Surrogate-model predictions

ML-predicted HSE06 predicts that K on Hf's site next to Sr on Hf's site in HfO2 (Pca21) has a binding energy (positive if they attract) (K_Hf(-1) + Sr_Hf(-2) → K_Hf–Sr_Hf(-3)) of 0.33 eV.

ML-predicted HSE06 gives a Naᵢ-V_Si pair in c-Si a binding energy (positive if they attract) (v_Si(-2) + Na_i(+1) → v_Si–Na_i(-1)) of 1.32 eV.